Predictions of a model fitted to DFT (not first-principles results).

Formula, Space group, Functional, Predicted E_gap [eV]
orthorhombic Ba4Mg2Pd2Au2Se, Immm, ML-HSE, 0.00